Surrogate-model predictions

Calculations on the complex formed by a Nb atom occupying a Hf lattice site and a W atom occupying a Hf lattice site in m-HfO2 with ML-estimated HSE06 hybrid DFT yield a binding energy Eb (neutral defects, > 0 is attractive) of 0.05 eV. With ML-estimated HSE06 hybrid DFT, we obtain for the complex formed by a Be atom occupying a Si lattice site and a vanadium atom occupying a Si lattice site in 4H-SiC in P63mc, No. 186 (remark: shallow levels aren't counted) a (2-/3-) thermodynamic transition level above the valence band edge of 3.12 eV.